Machine-learning estimates, not calculations

P-3m1 HfTe2(0001) on Cmcm TiSi2(010) | estimated r²SCAN+rVV10 | interfacial work of separation: 1.2 J/m2
cubic Mg2Sn(111)/rhombohedral Ca2PI(0001) junction | estimated r²SCAN+rVV10 | interfacial work of separation: 0.2 J/m2
rhombohedral RbSmSe2(10-14)/half-Heusler TmNiSb(110) junction | estimated r²SCAN+rVV10 | interfacial work of separation: 1 J/m2
Ca(001)/AlN(11−20) (wurtzite type) interface | estimated r²SCAN+rVV10 (remark: this method failed its lab check) | interfacial work of separation: 1.7 J/m2
L12 Ni3Si(110)/rhombohedral Al2O3(11-23) junction | estimated r²SCAN+rVV10 (remark: this method failed a lab check: work of separation) | interfacial work of separation: 2.2 J/m2
C15 HfMo2(111)/cubic ZrB12(111) junction | estimated r²SCAN+rVV10 | interfacial work of separation: 7.8 J/m2
cubic FeNi3(100)/tetragonal Ga2AsP(001) [zincblende (100)] junction | estimated r²SCAN+rVV10 (remark: this method failed a lab check: work of separation) | interfacial work of separation: 3.3 J/m2
tetragonal PdHg(110)/cubic Na2S(110) junction | estimated r²SCAN+rVV10 (remark: this method failed a lab check: work of separation) | interfacial work of separation: 0.7 J/m2
tetragonal WSi2(101)/C40 TaGe2(10-11) junction | estimated r²SCAN+rVV10 | interfacial work of separation: 2.7 J/m2
orthorhombic Ru2Si(001)/tetragonal Ir3Si(001) junction | estimated r²SCAN+rVV10 | interfacial work of separation: 4.7 J/m2
B2 TiRe(111)/rhombohedral CaPtF6(01-12) junction | estimated r²SCAN+rVV10 (remark: this method failed a lab check: work of separation) | interfacial work of separation: 4.8 J/m2
rhombohedral Y2C(0001)/cubic Si(110) junction | estimated r²SCAN+rVV10 (remark: this method failed a lab check: work of separation) | interfacial work of separation: 3.3 J/m2
hexagonal YGa2(10-11)/monoclinic HfTe3(001) junction | estimated r²SCAN+rVV10 | interfacial work of separation: 1 J/m2
Pm-3m TiIr3(100) on C2/m Hf2Te(001) | estimated r²SCAN+rVV10 | interfacial work of separation: 2.8 J/m2
delafossite PtCoO2(0001)/cubic CoSi2(111) junction | estimated r²SCAN+rVV10 | interfacial work of separation: 5.6 J/m2
cubic ZnAl2O4(110)/cubic PbTe(110) junction | estimated r²SCAN+rVV10 | interfacial work of separation: 0.7 J/m2
hexagonal ScB2(10-11)/cubic NaBr(100) junction | estimated r²SCAN+rVV10 (remark: this method failed a lab check: work of separation) | interfacial work of separation: 0.5 J/m2
Cmc21 Al4CO4(110) on P212121 GeF2(101) | estimated r²SCAN+rVV10 | interfacial work of separation: 1.2 J/m2
CsCl-type SmRh(110)/rhombohedral RbDyO2(0001) junction | estimated r²SCAN+rVV10 (remark: this method failed a lab check: work of separation) | interfacial work of separation: 0.3 J/m2
monoclinic TiO(20-1)/fcc Cu(111) junction | estimated r²SCAN+rVV10 | interfacial work of separation: 2.4 J/m2
Pm-3m LaSn3(110) on P63/mmc Zr(0001) | estimated r²SCAN+rVV10 | interfacial work of separation: 2.7 J/m2
hexagonal Pt2Si3(0001)/trigonal TiSe2(0001) junction | estimated r²SCAN+rVV10 | interfacial work of separation: 0.7 J/m2
orthorhombic CaTi2O4(010)/rhombohedral B6P(01-12) junction | estimated r²SCAN+rVV10 (remark: this method failed a lab check: work of separation) | interfacial work of separation: 3.3 J/m2
P63/mmc Ru(10-10) on Pm-3m HfRu(110) | estimated r²SCAN+rVV10 | interfacial work of separation: 5.3 J/m2